| formula | symmetry | system | theory | remark | transition level above valence band (+1/0) [eV] |
|---|---|---|---|---|---|
| InO (indium monoxide) | I4/mmm | substitutional Cl on the O site (Cl_O) | ML-r2SCAN with HSE06 band edges | further charges may be stable | 1.6 |
| HfTiO4 (hafnium titanate) | P-1 | substitutional N on the O site (N_O) | ML-r2SCAN with HSE06 band edges | further charges may be stable | 1.8 |
| NiZn2O3 | Imm2 | substitutional Sc on the Ni site (Sc_Ni) | ML-r2SCAN with HSE06 band edges | further charges may be stable | 2.2 |
| 2H-silver aluminate | - | substitutional Cl on the O site (Cl_O) | ML-r2SCAN with HSE06 band edges | further charges may be stable | 2.8 |
| Rb2WO4 (rubidium tungstate) | C2/m | substitutional Cl on the O site (Cl_O) | ML-r2SCAN with HSE06 band edges | further charges may be stable | 3.8 |
| Mg6SeS5 | C2/m | substitutional F on the Se site (F_Se) | ML-DD-RSH-CAM | further charges may be stable | 3.8 |
| CaTiGeO5 | C2/c | Co on Ge's site | ML-HSE06 | further charges may be stable | 0.8 |
| YInO3 (yttrium indium oxide) | P63cm | substitutional Hf on the Y site (Hf_Y) | ML-HSE06 | further charges may be stable | 3.5 |
| CaTi2O5 | Pbam | interstitial Li (Li_i) | ML-r2SCAN with HSE06 band edges | further charges may be stable | 3.9 |
| Sr2Si4PbO12 | Amm2 | substitutional N on the O site (N_O) | ML-r2SCAN with HSE06 band edges | further charges may be stable | 0.9 |
| LaYO3 (lanthanum yttrium oxide) | Cmcm | O vacancy defect (Vac_O) | ML-r2SCAN with HSE06 band edges | further charges may be stable | 4.3 |
| CuPtO2 | P2/m | substitutional Rh on the O site (Rh_O) | ML-r2SCAN with HSE06 band edges | further charges may be stable | 0.5 |
| CaMnBeP2 | P21/m | substitutional Si on the Be site (Si_Be) | ML-HSE06 | further charges may be stable | 1.0 |
| KHf2N3 | P-43n | interstitial Cu (Cu_i) | ML-r2SCAN with HSE06 band edges | further charges may be stable | 2.6 |
| GaSi2BiPd2Se8 | I-42d | Bi interstitial (Bi_i) | ML-HSE06 | further charges may be stable | 1.3 |